Na26AgBa9 [P6_3/mcm] by ML-r2SCAN+rVV10, quasi-harmonic to first order -> direction-averaged linear expansion coefficient α_L(300 K) computed with the r2SCAN functional 30.8 ppm/°C
Cs2MgS3 [Cc] by ML-r2SCAN+rVV10 -> average linear thermal expansivity at room temperature 24.2 ppm/°C
Dy2SiO5 [P2_1/c] by ML-r²SCAN -> average linear thermal expansivity at room temperature 6.6 ppm/°C
Mg3Ru20P6 [Fm-3m] by ML-r²SCAN -> average linear thermal expansivity at room temperature 8.5 ppm/°C
RaTa7O9 [P4/mmm] by ML-r²SCAN -> average linear thermal expansivity at room temperature 5.8 ppm/°C
Ta5Al15CoRh3 [C2] by ML-r2SCAN, quasi-harmonic to first order -> direction-averaged linear expansion coefficient α_L(300 K) computed with the r2SCAN functional 8.1 ppm/°C
hafnium titanate [P2_1] by ML-r²SCAN -> average linear thermal expansivity at room temperature 7.3 ppm/°C
Nb7MoC8 [Fm-3m] by ML-r2SCAN, quasi-harmonic to first order -> direction-averaged linear expansion coefficient α_L(300 K) computed with the r2SCAN functional 6.5 ppm/°C
CaAu2O4 [I4_1/a] by ML-r2SCAN, quasi-harmonic to first order -> direction-averaged linear expansion coefficient α_L(300 K) computed with the r2SCAN functional 9.1 ppm/°C
HfMo3Se8 [Immm] by ML-r²SCAN -> average linear thermal expansivity at room temperature 9.2 ppm/°C
Sr2IrC [Immm] by ML-r²SCAN -> average linear thermal expansivity at room temperature 10.9 ppm/°C
Sr2TaN3 [C2/c] by ML-r²SCAN -> average linear thermal expansivity at room temperature 9.9 ppm/°C
Al6LiTe2 [P-62m] by ML-r²SCAN -> average linear thermal expansivity at room temperature 22.9 ppm/°C
ZrLaN [Pmmn] by ML-r2SCAN, quasi-harmonic to first order -> direction-averaged linear expansion coefficient α_L(300 K) computed with the r2SCAN functional 7.2 ppm/°C
Ti2Zn6Si9O28 [Amm2] by ML-r2SCAN, quasi-harmonic to first order -> direction-averaged linear expansion coefficient α_L(300 K) computed with the r2SCAN functional 1.0 ppm/°C
Zr4Ta9C11 [P-3m1] by ML-r²SCAN -> average linear thermal expansivity at room temperature 5.2 ppm/°C